compound  symmetry  functional  conduction spin splitting [meV]
SnCs$_2$I$_2$Cl$_2$  I4/mmm, No. 139  ML-r2SCAN+SOC  0.0
KCuSc2O4  P-6m2  ML-r2SCAN+SOC  0.0
CaYF$_4$  C2, No. 5  ML-r2SCAN+SOC  0.0
UBaTe$_6$  P2$_1$/c, No. 14  ML-r2SCAN+SOC  0.0
Na2PO3Cl  P212121  ML-r2SCAN+SOC  0.0
ReLiRb$_4$O$_6$  C2/m, No. 12  ML-r2SCAN+SOC  0.0
C3Cl4  Pbcn  ML-r2SCAN+SOC  0.0
C$_6$H$_{14}$N$_4$O$_8$Se$_2$  Cc, No. 9  ML-r2SCAN+SOC  0.1